Estimated by a model fitted to DFT

LuS (100)/TiTc (110) interface by ML-predicted r2SCAN+rVV10 => work of separation (WoS) 2.31 J/m^2
I4/mmm ZrH2(101) on Fm-3m Co2MnAl(100) by ML-predicted r2SCAN+rVV10 => work of separation (WoS) 3.1 J/m^2
MgPd (100)/β-W (100) interface by ML-predicted r2SCAN+rVV10 => work of separation (WoS) 4.29 J/m^2
SrPd<sub>5</sub> (10-10)/Pt<sub>2</sub>Si (101) interface by ML-predicted r2SCAN+rVV10 => work of separation (WoS) 3.09 J/m^2
HfC (100)/Ga (111) interface by ML-predicted r2SCAN+rVV10 => work of separation (WoS) 1.9 J/m^2
LaNi<sub>2</sub> (100)/K<sub>2</sub>Se<sub>3</sub> (010) interface by ML-predicted r2SCAN+rVV10 (remark: this method failed a lab check: work of separation) => work of separation (WoS) 2.47 J/m^2
Ta<sub>2</sub>AlC (0001)/Cr (111) interface by ML-predicted r2SCAN+rVV10 => work of separation (WoS) 4.01 J/m^2
Pm-3m FeNi3(110) on Pnna GeAsSe(001) by ML-predicted r2SCAN+rVV10 (remark: this method failed a lab check: work of separation) => work of separation (WoS) 1.6 J/m^2